1. ZrWZn (space group P4/m): ML-r²SCAN bulk modulus B_0 156 GPa
2. CaBeP2O7 (space group P-1), interstitial O: ML-r2SCAN with HSE06 band edges (remark: further charges may be stable) transition level ε(1+/0) measured from the VBM 1.3 eV
3. Ga₃Sc₄YN₈ (space group No. 166): ML-r2SCAN+rVV10 bulk modulus B_0 205 GPa
4. UCeRb₂Te₄ (space group No. 10), neutral V_U, in the uranium-rich limit: ML-r2SCAN+rVV10 defect formation enthalpy ΔH_f 1.9 eV
5. antimony(0001)/titanium monosilicide (210) interface: ML-r2SCAN+rVV10 (remark: this method failed a lab check) work of interfacial separation per unit area 0.9 J/m^2
6. CuAu(101)/N-terminated Ti₃AlN(111) interface: ML-r2SCAN+rVV10 (remark: this method failed a lab check) work of interfacial separation per unit area 2.7 J/m^2
7. C₁₂H₁₄Ta₆O (space group No. 9): ML-r2SCAN+rVV10 E_form -0.3 eV atom⁻¹
8. ZnCd2Si3N6 (space group Pm): ML-r²SCAN estimated bandgap 2.1 eV
9. magnesium(0001)/C49-structured titanium disilicide (010) interface: ML-r2SCAN+rVV10 (remark: this method failed a lab check) work of interfacial separation per unit area 1.8 J/m^2
10. PuH₂Cl₆ (space group No. 15): ML-r2SCAN+rVV10 E_form -1.4 eV atom⁻¹
11. Pnma magnesium orthosilicate (010)/F-43m gallium arsenide (111)B stack: ML-r2SCAN+rVV10 (remark: this method failed a lab check) interface separation energy 1.1 J/m^2
12. P41212 Ti5Si4(001) on I-42d ZnSiP2(110): ML-r2SCAN+rVV10 (remark: this method failed a lab check) interface separation energy 2.2 J/m^2
13. GaP/Hg0.5625Mg0.4375S on Ge(110): ML-HSE06 with spin–orbit coupling (remark: this method failed a lab check) valence band step from Hg₀.₅₆₂₅Mg₀.₄₃₇₅S to GaP 0.8 eV
14. Rb3AgTh2O6 (space group C2/c): ML-r²SCAN (remark: without LO-TO splitting) highest Γ-point phonon frequency 590 cm^-1
15. C₁₄H₁₁NO (space group No. 4): ML-r2SCAN+rVV10 hole mass 7 m_e
16. stack with a mixed oxide of molybdenum (75%) and magnesium (25%) between amorphous SiO₂ and amorphous HfO₂: ML-r²SCAN (remark: a learned potential made the glass; this method failed a lab check; the HfO2 is largely crystalline) ΔV_th -0.25 V
17. V₉In₉Te₂Mo₄O₄₈ (space group No. 2): ML-r2SCAN+U hole mass 15 m_e
18. Co₂FeNaN₄ (space group No. 160): ML-r²SCAN estimated bandgap 0.0 eV
19. RhAlLa₂O₆ (space group No. 14), (11-2) facet: ML-r²SCAN IP 5.0 eV
20. gallium(010)/B-terminated ditantalum boride (001) interface: ML-r2SCAN+rVV10 (remark: this method failed a lab check) work of interfacial separation per unit area 2.8 J/m^2
21. I-42d zinc tin arsenide (110)/P2/c lutetium tantalate (010): ML-r2SCAN+rVV10 with HSE06 band edges valence band step from LuTaO₄ to ZnSnAs₂ 4.0 eV
22. BiEu₃Th₄O₁₄ (space group No. 166): ML-HSE06 estimated bandgap 2.5 eV
23. amorphous Ge73C20Zr7 oxynitride with 59% N: ML-r2SCAN with HSE06's shift (remark: a learned potential made the glass; this method failed a lab check) estimated Tauc bandgap E_g 3.3 eV
24. aluminum(001)/yttrium disilicate (110) interface: ML-r2SCAN+rVV10 with HSE06 band edges Schottky barrier to the conduction band 1.8 eV
25. Ni₃Ge contact on zinc oxide (0001): ML-r²SCAN interfacial energy 1.6 J/m^2
26. KCuCaBaO4 (space group P21/m): ML-r2SCAN+U bulk modulus B_0 70 GPa
27. In0.3125Al0.6875As0.625P0.375/Ge0.9375Sn0.0625 on Ge(110): ML-HSE06 with spin–orbit coupling (remark: this method failed a lab check) conduction band step from In₀.₃₁₂₅Al₀.₆₈₇₅As₀.₆₂₅P₀.₃₇₅ to Ge₀.₉₃₇₅Sn₀.₀₆₂₅ -0.2 eV
28. InLiK₂As₂ (space group No. 1): ML-r2SCAN+rVV10 (remark: without LO-TO splitting) highest Γ-point phonon frequency 316 cm^-1
29. Sn₂Ni₂CoInS₄ (space group No. 5): ML-r²SCAN plasma energy ħω_p 0.8 eV
30. Ag₂BaSiSe₂S₂ (space group No. 5): ML-r²SCAN electronic dielectric permittivity ε_el (r2SCAN meta-GGA) 6.1
31. amorphous As7Se82Te11: ML-r2SCAN with HSE06's shift (remark: a learned potential made the glass; this method failed a lab check) estimated Tauc bandgap E_g 1.2 eV
32. AlBa₃O₃NHF (space group No. 62), Te_F: ML-HSE06 (remark: further charges may be stable) transition level ε(0/1-) measured from the VBM 1.4 eV